# A fitted model's guesses for materials that may not exist (not calculations)

At the ML-r²SCAN with HSE06 band edges level, Rh_Pd in rubidium palladium rhodium sulfide (Rb₂PdRh₂S₄) (Fmmm) (remark: further charges may be stable) shows a (0/+1) thermodynamic transition level above the valence band edge of 0.4 eV. At the ML-HSE06 hybrid DFT level, Li_Cs in cesium lithium aluminum arsenide (Cs₂LiAlAs₂) (Cmce) (remark: further charges may be stable) shows a (0/+1) thermodynamic transition level above the valence band edge of 0.0 eV. At the ML-HSE06 hybrid DFT level, Hᵢ in cadmium titanium sulfide (CdTiS₃) (R3c) (remark: further charges may be stable) shows a (0/+1) thermodynamic transition level above the valence band edge of 1.6 eV. According to ML-r²SCAN with HSE06 band edges, V_In in indium platinum oxide (In₂PtO₅) (Cmcm) (remark: further charges may be stable) has a (0/+1) thermodynamic transition level above the valence band edge of 0.5 eV. According to ML-r²SCAN with HSE06 band edges, F on S's site in SrMg2S3 (P-3m1) (remark: further charges may be stable) has a (0/+1) thermodynamic transition level above the valence band edge of 3.5 eV. According to ML-HSE06 hybrid DFT, Se_As in FeSi₄As₄ (P1) (remark: further charges may be stable) has a (0/+1) thermodynamic transition level above the valence band edge of 1.7 eV. At the ML-r²SCAN+rVV10 with HSE06 band edges level, Pm on Zn's site in Zn3BeTe4 (I-42m) (remark: further charges may be stable; 4f levels left out) shows a (0/+1) thermodynamic transition level above the valence band edge of 1.9 eV. According to ML-DD-RSH-CAM, Mg_Lu in lutetium aluminum oxide (Lu₃AlO₆) (Cmc2₁) (remark: further charges may be stable) has a (0/+1) thermodynamic transition level above the valence band edge of 1.3 eV.